According to ML-hybrid DFT (HSE06), dittmarite-type NH4CoPO4·H2O has a predicted bandgap of 4.84 eV.
At the ML-HSEsol level, RbBeAs (space group C2/m) shows a predicted bandgap of 2.06 eV.
According to ML-hybrid DFT (HSE06), monoclinic AgNbO(P2O7) (space group P21/c, no. 14) has a predicted bandgap of 3.62 eV.
According to ML-hybrid DFT (HSE06), Mg2Cd3Hg3S8 (space group P-43m) has a predicted bandgap of 1.93 eV.
At the ML-hybrid DFT (HSE06) level, monoclinic V7Cu2Pb3S12 (vanadium copper lead sulfide) (space group C2, no. 5) shows a predicted bandgap of 1.05 eV.
According to ML-hybrid DFT (HSE06), In2RuO5 (space group P-1) has a predicted bandgap of 1.74 eV.
At the ML-hybrid DFT (HSE06) level, monoclinic Tb2(CN2)3 (space group C2/m, no. 12) (remark: 4f levels left out) shows a predicted bandgap of 3.51 eV.
According to ML-hybrid DFT (HSE06), cubic TaFe2Re intermetallic (space group Fm-3m, no. 225) has a predicted bandgap of 0.00 eV.
At the ML-hybrid DFT (HSE06) level, MgPt7As2 (space group I4/mmm) shows a predicted bandgap of 0.00 eV.
At the ML-hybrid DFT (HSE06) level, MnW2Se4Cl2 (space group P-3m1) shows a predicted bandgap of 1.32 eV.
At the ML-hybrid DFT (HSE06) level, monoclinic Cs2Rb2IrO4 (cesium rubidium iridium oxide) (space group C2/m, no. 12) shows a predicted bandgap of 2.28 eV.
According to ML-G0W0 with spin-orbit coupling, Mg2Ga2O5 (space group F222) has a predicted bandgap of 5.52 eV.
At the ML-hybrid DFT (HSE06) level, monoclinic Si3FeS6 (space group Pm, no. 6) shows a predicted bandgap of 2.60 eV.
According to ML-hybrid DFT (HSE06), rhombohedral Ba4BiZr2SbO12 (space group R3, no. 146) has a predicted bandgap of 4.29 eV.
At the ML-DD-RSH-CAM with spin-orbit coupling level, cubic Ag2ScAlO4 (silver scandium aluminum oxide) (space group I213, no. 199) shows a predicted bandgap of 3.82 eV.
At the ML-hybrid DFT (HSE06) level, trigonal Sc2H2F3Cl (space group P3m1, no. 156) shows a predicted bandgap of 4.88 eV.